* amorphous Al56Zr25La19 oxide: ML-r2SCAN with HSE06's shift (remark: a learned potential made the glass; this method failed a lab check) predicted Tauc gap 5.61 eV
* In0.25Ga0.75As0.375Sb0.625/InxAl1−xSb (x = 0.125) interface, pseudomorphic on GaSb(110): ML-HSE06 + spin-orbit coupling (remark: this method failed a lab check) hole barrier from the first layer into the second 0.15 eV